BaCaSn (P6_3/mmc)
functional: ML-r2SCAN meta-GGA
resistivity ρ at 300 K: 97 μΩ cm

Ba6Fe6Rh2C11S3 (P-62m)
functional: ML-r2SCAN meta-GGA
resistivity ρ at 300 K: 107 μΩ cm

Sr7Ge6 (Pnma)
functional: ML-r2SCAN meta-GGA
resistivity ρ at 300 K: 199 μΩ cm

NaPt2Ga4 (Pnma)
functional: ML-r2SCAN meta-GGA
resistivity ρ at 300 K: 27.8 μΩ cm

SrZn3Ge2Rh4 (Pm)
functional: ML-PBEsol + SOC
resistivity ρ at 300 K: 28.0 μΩ cm

LaBeAg4 (P6/mmm)
functional: ML-r2SCAN meta-GGA
resistivity ρ at 300 K: 23.0 μΩ cm

Mo3Mg5 (Cmmm)
functional: ML-DFT (PBEsol)
resistivity ρ at 300 K: 24.3 μΩ cm

Na3In4Bi4 (C2/m)
functional: ML-r2SCAN meta-GGA
resistivity ρ at 300 K: 132 μΩ cm

Ba2La3Ge5Bi5Rh10 (Amm2)
functional: ML-r2SCAN meta-GGA
resistivity ρ at 300 K: 68 μΩ cm

Cr3W3N4 (R-3c)
functional: ML-r2SCAN meta-GGA
resistivity ρ at 300 K: 39.8 μΩ cm

ScNiGe3 (Cmmm)
functional: ML-r2SCAN meta-GGA
resistivity ρ at 300 K: 31.9 μΩ cm

Rh6PtSb2 (P-62m)
functional: ML-PBEsol + SOC
resistivity ρ at 300 K: 72 μΩ cm

Sc2Zr3N4 (C2/m)
functional: ML-r2SCAN meta-GGA
resistivity ρ at 300 K: 36.6 μΩ cm

Ta3V2Si2 (I4/mcm)
functional: ML-r2SCAN meta-GGA
resistivity ρ at 300 K: 52 μΩ cm

LuCo2Si2 (I4/mmm)
functional: ML-r2SCAN meta-GGA
resistivity ρ at 300 K: 12.2 μΩ cm

Zn2Ga2CoNi3 (Cm)
functional: ML-PBEsol + SOC
resistivity ρ at 300 K: 13.0 μΩ cm

Li4Ca4SiPt5 (R-3m)
functional: ML-r2SCAN meta-GGA
resistivity ρ at 300 K: 27.6 μΩ cm

Mg5Ga3 (Fmmm)
functional: ML-r2SCAN meta-GGA
resistivity ρ at 300 K: 10.5 μΩ cm

Ba4Ir2CuZn (P-6m2)
functional: ML-r2SCAN meta-GGA
resistivity ρ at 300 K: 43.7 μΩ cm

Heusler InYPd2
functional: ML-r2SCAN meta-GGA
resistivity ρ at 300 K: 21.6 μΩ cm

Mn4Pd4Pt5 (P2/m)
functional: ML-r2SCAN meta-GGA
resistivity ρ at 300 K: 23.2 μΩ cm

Nb5Cr2 (Pm)
functional: ML-DFT (PBEsol)
resistivity ρ at 300 K: 39.8 μΩ cm

Ta2V3Si3 (P2_1/c)
functional: ML-r2SCAN meta-GGA
resistivity ρ at 300 K: 50 μΩ cm

Ca3ZnIn3 (C2/m)
functional: ML-r2SCAN meta-GGA
resistivity ρ at 300 K: 38.9 μΩ cm